ML estimates for materials that may not exist (not simulated directly)

CaSn₂O₅ (Cmcm, orthorhombic), Sn self-interstitial (Snᵢ) / ML-DD-RSH-CAM (remark: further charges may be stable) / transition level above valence band (+1/0) 5.04 eV